Estimated by a model fitted to DFT

- cubic carborundum (space group F-43m, no. 216), vacancy-assisted diffusion of substitutional titanium on carbon sites, 3C, 1+ charge state: ML-estimated r2SCAN migration barrier 5.96 eV
- polar orthorhombic hafnium dioxide (space group Pca2<sub>1</sub>, no. 29), In<sub>Hf</sub>-Lu<sub>Hf</sub> pair: ML-estimated HSE06 (remark: shallow levels aren't counted) ε(+2/+1) − E<sub>v</sub> 0.36 eV